a-Se0.54Ge0.27Al0.08Sb0.06Te0.05 by ML-r2SCAN+D3 (remark: a learned potential made the glass) => ΔE_form -0.28 eV per atom
amorphous scandium silicon tantalum oxynitride (Si/(Sc+Si+Ta) = 0.39, Ta/(Sc+Si+Ta) = 0.18, N/(N+O) = 0.39) by ML-r2SCAN meta-GGA (remark: a learned potential made the glass) => ΔE_form -2.43 eV per atom